Machine-learning estimates, not calculations

According to ML-r2SCAN+rVV10, Pm-3m SrTiO3(100) on R-3 CaSnO3(10-14) has a work of separation of 1.33 J/m². According to ML-r2SCAN+rVV10, Y(0001) on BeO(10−10) (wurtzite structure) (remark: this method failed a lab check: a work of adhesion's change between two substrates) has a work of separation of 0.92 J/m². According to ML-r2SCAN+rVV10, a film of cubic Fe(110) on hexagonal TaSi2(10-10) has a work of separation of 3.91 J/m². At the ML-r2SCAN+rVV10 level, a film of hexagonal BaAg5(0001) on B2 SmRh(111) shows a work of separation of 2.23 J/m². At the ML-r2SCAN+rVV10 level, a film of orthorhombic CrB(010) on hexagonal HfB2(0001) shows a work of separation of 5.59 J/m². At the ML-r2SCAN+rVV10 level, a film of hexagonal Li3As(0001) on trigonal Se(10-10) shows a work of separation of 0.72 J/m². At the ML-r2SCAN+rVV10 level, a film of tetragonal Mo2B(211) on tetragonal Ba2Nb5O9(001) shows a work of separation of 2.04 J/m². According to ML-r2SCAN+rVV10, a film of monoclinic ScNbO4(010) on scheelite-type CaWO4(101) has a work of separation of 0.87 J/m². At the ML-r2SCAN+rVV10 level, a film of orthorhombic GeS(100) on rhombohedral Bi4Te3(10-14) shows a work of separation of 0.33 J/m². According to ML-r2SCAN+rVV10, a film of orthorhombic CuTe(001) on tetragonal CoPt(001) has a work of separation of 1.53 J/m². At the ML-r2SCAN+rVV10 level, C2/m CuAl(11-2) on P-62m SrAs(10-10) (remark: this method failed a lab check: work of separation) shows a work of separation of 1.79 J/m². At the ML-r2SCAN+rVV10 level, Pm-3m ScPt3(100) on P21/c TaON(111) (remark: this method failed a lab check: work of separation) shows a work of separation of 2.24 J/m².